Q: What does ML-r2SCAN+rVV10 give for tetragonal Sr2Nb5O9(001) with a tetragonal Ni3P(110) overlayer (remark: this method failed a lab check)?
A: The W_sep is 1.64 J/m^2.

Q: What does ML-r2SCAN+rVV10 give for amorphous 70.8Ta2O5–23HfO2–6.2In2O3 (mol%) (remark: a learned potential made the glass)?
A: The Young's modulus is 98 GPa.

Task: estimate the ML-r2SCAN+rVV10 with HSE06 band edges result for Cmcm NaAlF4(010) on P63mc ZnO(11-20).
Answer: VBO (NaAlF4 − ZnO) -3.44 eV

Task: estimate the ML-DFT (r2SCAN) result for amorphous 36.1Ta2O5–63.9ZrO2 (mol%) (remark: a learned potential made the glass).
Answer: zero-frequency dielectric constant 21.0

Task: estimate the ML model of a dielectric-dependent hybrid + spin-orbit coupling result for the junction between β-(InxGa1−x)2O3 (x = 0.125) and β-Al0.75In0.5Ga0.75O3, pseudomorphic on β-Al0.75Ga1.25O3(010) (remark: this method failed a lab check).
Answer: CBO (β-Al0.75In0.5Ga0.75O3 − β-In0.25Ga1.75O3) 0.17 eV

Task: estimate the ML-DD-RSH-CAM result for O on Hf's site in Hf2ZrO6 (P-31m) (remark: further charges may be stable).
Answer: trap level Et − Ev (+/0) 1.89 eV

Task: estimate the ML-DFT (r2SCAN) result for CaMg2H2Pt3 (P-1, #2).
Answer: resistivity ρ at 300 K 14.2 uOhm cm

Q: What does ML-r2SCAN+rVV10 give for amorphous 42.3Ga2O3–20.3In2O3–37.4SnO2 (mol%) (remark: a learned potential made the glass)?
A: The ΔEf is -1.88 eV atom⁻¹.

Task: estimate the ML-r2SCAN with HSE06 band edges result for the RhSn2/Si(001) metal-semiconductor junction, with Ga segregation (remark: this method failed a lab check).
Answer: barrier height ΦBn 0.66 eV

Task: estimate the ML-DFT (r2SCAN) result for a largely disordered CaPt/HfSiO4 gate stack, interfacial oxygen 7 nm⁻² (remark: a learned potential made the glass).
Answer: work of adhesion Wad for rigid separation 2.37 J/m^2

Task: estimate the ML-HSE06 + spin-orbit coupling result for the junction between In0.1875Al0.8125As0.375P0.625 and InxAl1−xP (x = 0.5625), pseudomorphic on GaAs(001) (remark: this method failed a lab check).
Answer: VBO (In0.1875Al0.8125As0.375P0.625 − In0.5625Al0.4375P) 0.02 eV

Task: estimate the ML-r2SCAN+rVV10 result for the (0001) face of cesium indium sulfide CsIn3S2 (P-3m1, #164) (from the bulk band edges).
Answer: ionization potential (IP) 2.53 eV

Q: What does ML-DFT (r2SCAN) give for HgZnS2 (I-42d)?
A: The ion-clamped dielectric constant (r²SCAN) is 7.06.

Task: estimate the ML-DFT (r2SCAN) result for the yttrium hafnium molybdenum nitride Y4HfMo4N10 (Immm, #71).
Answer: estimated bandgap energy 0.00 eV

Task: estimate the ML-r2SCAN+rVV10 result for amorphous 42.9ZnO–40.7SnO2–9.9Al2O3–6.6GeO2 (mol%) (remark: a learned potential made the glass).
Answer: Young's modulus 117 GPa

Task: estimate the ML model of a dielectric-dependent hybrid + spin-orbit coupling result for the junction between KTaxSb1−xO3 (x = 0.75) and SrZrO3, pseudomorphic on KTa0.25Nb0.75O3(001) (remark: this method failed a lab check).
Answer: VBO (KTa0.75Sb0.25O3 − SrZrO3) 0.01 eV